# Estimates from a network trained on simulations for known or invented materials

With ML-HSE06, we obtain for Ca2RuO2 (space group I4/mmm) a predicted electronic band gap of 0.00 eV.
With ML-HSE06, we obtain for Rb3NaAl2Cl9 (space group P-3m1) a predicted electronic band gap of 0.00 eV.
Calculations on Na2Y2O(BO3)2 (space group P21/c) with ML-HSE06 yield a predicted electronic band gap of 6.08 eV.
Calculations on La2Cu2O2RuSe (space group P4mm) with ML-GW (G0W0 from r2SCAN) yield a predicted electronic band gap of 0.51 eV.
Calculations on Sr2MnCl6 (space group C2/c) with ML-HSE06 yield a predicted electronic band gap of 5.56 eV.
Calculations on ZnSBr2 (space group C2) with ML-HSE06 yield a predicted electronic band gap of 3.74 eV.
Calculations on BiZnReO6 (space group P2_12_12) with ML-HSE06 yield a predicted electronic band gap of 3.28 eV.
With ML-HSE06, we obtain for PdNi2CuN (space group P4/mmm) a predicted electronic band gap of 0.00 eV.
With ML-HSE06, we obtain for Ba2La4Sn2Te3Se (space group Fmmm) a predicted electronic band gap of 0.00 eV.
With ML-HSE06, we obtain for Cu2Mg3Cl8 (space group C2/m) a predicted electronic band gap of 4.43 eV.
Calculations on Rb2YAsS4 (space group R-3m) with ML-HSE06 yield a predicted electronic band gap of 2.23 eV.
With ML-HSE06, we obtain for LiH3V2O7 (space group P1) a predicted electronic band gap of 4.25 eV.
With ML-HSE06, we obtain for C4H10N4Na2O7 (space group P2) a predicted electronic band gap of 4.67 eV.
Calculations on C30H32N2O8 (space group P1) with ML-HSE06 yield a predicted electronic band gap of 3.55 eV.
Calculations on KTi2HO5 (space group Pbam) with ML-HSE06 yield a predicted electronic band gap of 4.46 eV.
With ML-HSE06, we obtain for SnCu3Ir4O12 (space group Im-3) a predicted electronic band gap of 0.00 eV.
With ML-HSE06, we obtain for C17H14Cl2Ta2O2 (space group P-1) a predicted electronic band gap of 3.17 eV.
Calculations on Gd4BeMoWO13 (space group P2_1) with ML-HSE06 yield a predicted electronic band gap of 3.93 eV.
With ML-HSE06, we obtain for RaEr2Th(OH)12 (space group P-6) (remark: 4f levels left out) a predicted electronic band gap of 5.42 eV.
With ML-HSE06, we obtain for Pr(SO4)(OH) (space group P2_1/c) (remark: 4f levels left out) a predicted electronic band gap of 7.43 eV.
Calculations on BaRuO2 (space group Cmcm) with ML-HSE06 yield a predicted electronic band gap of 1.04 eV.
With an ML model of an optimally tuned hybrid, we obtain for Na2BaSiO4 (space group P2_13) a predicted electronic band gap of 7.17 eV.
Calculations on Zr4As4Se3 (space group I-4) with ML-HSE06+D3 yield a predicted electronic band gap of 0.00 eV.
Calculations on Rb2MoI5Cl (space group Cm) with ML-HSE06 yield a predicted electronic band gap of 0.72 eV.